Estimates, from a fitted model

Columns: ML-estimated bulk modulus [gigapascals]; ML-estimated atomic volume [Å³]; ML-estimated temperature of fusion [K]
Ga0.6Ag0.4Mn | 86, 15.6, 1194
Eu4Se3N2 | 75, 23, 1726
YbHg3IClO5 | 55, 18.5, 1075
Mg0.41Co2.59O4 | 224, 9.3, 1855
CeH3Ge | 57, 12.7, 1099
Gd2.7Eu0.3Ni2 | 51, 24, 1065
Al0.15Co0.85O2H | 154, 7.7, 1296
Eu6Mg6Te13Se2 | 38.2, 31, 1345